Estimated by a model fitted to DFT

ML-HSE06 gives Mg_C bound to a nearest-neighbour C vacancy [+2] in SiC (4H) a migration energy of 4.14 eV.